Surrogate-model predictions

Q: What does estimated r2SCAN+rVV10 give for a tetragonal Zr2Si(211)/rhombohedral GaBO3(10-11) stack (remark: this method failed a lab check: work of separation)?
A: The ideal work of separation (W_sep) is 2.18 J m⁻².

Q: What does estimated r2SCAN+rVV10 give for a hexagonal Zr(0001)/orthorhombic Bi2GeO5(100) stack (remark: this method failed a lab check: work of separation)?
A: The ideal work of separation (W_sep) is 4.79 J m⁻².